Estimates for ideal, clean interfaces

[estimated r2SCAN+rVV10] R-3m Ba3P2O8(0001) on P-4m2 AlInP2(100) [zincblende (110)]: work of separation = 0.33 J/m²
[estimated r2SCAN+rVV10] manganese phosphorus trisulfide (001) covered by AlGaN2(010) [wurtzite (10-10)]: work of separation = 0.52 J/m²
[estimated r2SCAN+rVV10] nickel chloride (0001) covered by PdCoO2(0001) (remark: this method failed a lab check: work of separation): work of separation = 1.03 J/m²
[estimated r2SCAN+rVV10] MgPdF6(01-12) covered by tantalum nitride (11-20) [P-6m2] (remark: this method failed a lab check: work of separation): work of separation = 4.94 J/m²
[estimated r2SCAN+rVV10] YGa2(0001) covered by nickel monoaluminide (110): work of separation = 2.69 J/m²
[estimated r2SCAN+rVV10] hexaindium heptasulfide (001) covered by indium fluoride (0001): work of separation = 0.41 J/m²
[estimated r2SCAN+rVV10] Pm-3m NdZn(111) on Fm-3m RaF2(111) (remark: this method failed a lab check: work of separation): work of separation = 0.87 J/m²
[estimated r2SCAN+rVV10] Sr2ZnN2(001) covered by hafnium triselenide (101): work of separation = 0.79 J/m²
[estimated r2SCAN+rVV10] PdCoO2(01−12)–gallium(010) interface (remark: this method has passed no lab check, and failed one on pairs that react): work of separation = 2.19 J/m²
[estimated r2SCAN+rVV10] tantalum disilicide (0001) covered by scandium diboride (0001): work of separation = 4.97 J/m²
[estimated r2SCAN+rVV10] R-3m Pt2Te3(0001) on Pm-3m ScAl3(100): work of separation = 1.09 J/m²
[estimated r2SCAN+rVV10] RbSmSe2(10-11) covered by Ti9Se2(010) (remark: this method failed a lab check: work of separation): work of separation = 0.96 J/m²
[estimated r2SCAN+rVV10] barium hexafluorosilicate (11-20) covered by copper germanium telluride (101) (remark: this method failed a lab check: work of separation): work of separation = 0.32 J/m²
[estimated r2SCAN+rVV10] osmium diphosphide (101) covered by vanadium diboride (10-12) (remark: this method failed a lab check: work of separation): work of separation = 3.71 J/m²
[estimated r2SCAN+rVV10] ScPd3(100) covered by PrCd(110): work of separation = 3.14 J/m²
[estimated r2SCAN+rVV10] NaTlO2(10-14) covered by dihafnium silicide (101) (remark: this method failed a lab check: work of separation): work of separation = 3.38 J/m²
[estimated r2SCAN+rVV10] nickel oxide (100) covered by chromium monoboride (010) (remark: this method failed a lab check: work of separation): work of separation = 3.57 J/m²
[estimated r2SCAN+rVV10] monoclinic molybdenum dioxide (010) covered by copper dialuminide (110): work of separation = 2.35 J/m²
[estimated r2SCAN+rVV10] HgCdTe2(100) [zincblende (110)] covered by Nb3Te4(10-10) (remark: this method failed a lab check: work of separation): work of separation = 0.78 J/m²
[estimated r2SCAN+rVV10] thulium(10-10) covered by NdHg(100): work of separation = 2.21 J/m²
[estimated r2SCAN+rVV10] Fm-3m VN(100) on R-3m Pt3Te4(0001): work of separation = 0.84 J/m²
[estimated r2SCAN+rVV10] cesium hexachloroplatinate (100) covered by potassium tetrachloroplatinate (201): work of separation = 0.27 J/m²
[estimated r2SCAN+rVV10] copper indium sulfide (101) covered by YGe(001) (remark: this method failed a lab check: work of separation): work of separation = 1.46 J/m²
[estimated r2SCAN+rVV10] AgScSe2(10-14) covered by zirconium digermanide (001) (remark: this method failed a lab check: work of separation): work of separation = 1.4 J/m²
[estimated r2SCAN+rVV10] gallium selenide (0001) [P6_3/mmc] covered by potassium bismuth sulfide (10-14): work of separation = 0.27 J/m²
[estimated r2SCAN+rVV10] LaPd3(111) covered by YbIn(111): work of separation = 2.42 J/m²
[estimated r2SCAN+rVV10] calcium iodide (0001) covered by Pt2B(10-10) (remark: this method failed a lab check: work of separation): work of separation = 0.3 J/m²
[estimated r2SCAN+rVV10] trititanium aluminide (10-10) covered by tetragonal molybdenum dioxide (100): work of separation = 4.42 J/m²
[estimated r2SCAN+rVV10] cubic cadmium sulfide (110) covered by potassium tetrachloropalladate(II) (201): work of separation = 0.31 J/m²
[estimated r2SCAN+rVV10] ruthenium aluminide (100) covered by Hf2Ge(211): work of separation = 5.43 J/m²
[estimated r2SCAN+rVV10] copper niobium sulfide (100) covered by BaMoO3(100) (remark: this method failed a lab check: work of separation): work of separation = 1.4 J/m²
[estimated r2SCAN+rVV10] praseodymium oxysulfide (01-11) covered by Th2N2Te(102): work of separation = 0.94 J/m²